Formula; Space group; Method; Optical anisotropy Δn (589 nm)
Cs3Sc3ZrSe8; R-3m, No. 166; ML-r2SCAN+rVV10 shifted to the HSE06 gap; 0.41